Formula & Space group & Theory & High-frequency edge of the phonon DOS [cm^-1] \\
\hline
AsP3Rh4Se16 & Cm & ML-r2SCAN+rVV10 & 455 \\
half-Heusler LiZnSb & - & ML-r2SCAN & 339 \\
Y2Be2In4CuO12 & P21/c & ML-r2SCAN & 904 \\
Zn5CoPt6 & Pnma & ML-r2SCAN & 240 \\